Surrogate-model predictions

Formula; Space group; Case; Method; Remark; Result
alpha-quartz SiO2; P3221, #154; (Sc_Si–Cu_i) defect complex; ML-estimated HSE06; -; binding energy (positive if they attract) (Fermi level at mid-gap) 1.56 eV
ordered Hf0.5Zr0.5O2; Pc, #7; (S_O–Zn_Hf) defect complex, an ordered alloy; ML-HSE06; shallow levels aren't counted; transition level above valence band (0/-2) 2.6 eV
C-type Sc2O3; -; (V_Sc–Cr_i) defect complex; estimated HSE06; -; binding energy (positive if they attract) (v_Sc(0) + Cr_i(+3) → v_Sc–Cr_i(+3)) 2.05 eV
MgO; -; (P_O–Sr_Mg) defect complex; ML-estimated HSE06; shallow levels aren't counted; transition level above valence band (+5/+3) 0.51 eV